A fitted model's guesses for real and hypothetical materials (not calculations).

Calculations on NaScS2 (space group R-3m) with ML-r2SCAN yield a bulk modulus K of 56 GPa.
With ML-r2SCAN+U, we obtain for triclinic Co₃Ge₈PdO₁₂ (space group P1) a bulk modulus K of 43.8 GPa.